ML-DFT-r2SCAN gives a Nb2AlC contact on α-Ga2O3 (0001) an interface energy E_int of -2.24 J/m2.
ML-DFT-r2SCAN predicts that Au5Sn on diamond(110) has an interface energy E_int of 4.24 J/m2.